Formula  Space group  Method  WF [eV]
TiMoN2(011) surface  Pnma, orthorhombic  ML-r²SCAN+rVV10  3.35